Machine-learning estimates, not calculations

estimated r2SCAN+rVV10 run on P63/mmc Ru(0001) on R-3c GaF3(01-12) (remark: this method failed a lab check: work of separation) finished: work of separation per unit area = 0.7 J/m^2